Machine-learning estimates, not calculations

ordered crystalline IGZO in No. 10, diffusion of interstitial Ta, triply positive / estimated HSE06 / migration barrier 1.22 eV
hexagonal La2O3 in P-3m1, Mn on La's site next to interstitial Fe / ML-estimated HSE06 / binding energy E_b for (Mn_La–Feᵢ)[−2] from Mn_La[−2] + Feᵢ[0] (positive = bound) 0.91 eV
fluorite-type calcium fluoride in No. 225, diffusion of interstitial Mo, triply positive / ML-estimated r2SCAN / migration barrier 2.73 eV
diamond-cubic germanium, C_Ge-Cl_Ge associate / ML-HSE06 / binding energy E_b for (C_Ge–Cl_Ge)[+1] from C_Ge[0] + Cl_Ge[+1] (positive = bound) 0.92 eV
wurtzite gallium nitride in No. 186, diffusion of Ga-site Sr via Ga vacancies, net charge -4 / ML-HSE06 / migration barrier 2.66 eV
disilicon dinitride oxide in No. 36, B_Si-K_Si associate / estimated HSE06 / binding energy E_b for (B_Si–K_Si)[+1] from B_Si[0] + K_Si[+1] (positive = bound) 1.72 eV
α-alumina, F_O-Nᵢ associate / ML-predicted HSE06 (remark: shallow levels aren't counted) / ε(+4/+3) − E_v 0.01 eV
wurtzite AlN in P63mc, Hf on Al's site next to Se on N's site / ML-HSE06 (remark: shallow levels aren't counted) / ε(0/−1) − E_v 5.42 eV
HfO2 in Pca21, Be on Hf's site next to W on Hf's site / ML-predicted HSE06 / binding energy E_b for E_F = E_v + E_g/2 (positive = bound) 1.2 eV
zinc-blende ZnSe in No. 216, diffusion of interstitial Hf, singly positive / surrogate r2SCAN / migration barrier 1.45 eV
rutile germanium dioxide, Se_O-Ti_Ge associate / surrogate HSE06 (remark: shallow levels aren't counted) / ε(+2/+1) − E_v 0.86 eV
4H-silicon carbide in No. 186, B_Si-In_C associate / surrogate HSE06 / binding energy E_b for n-type limit, E_F = E_c (positive = bound) 0.44 eV